ML-DFT-r2SCAN predicts that BaAg3F6 (P21/c) has a Young's modulus of 28 GPa.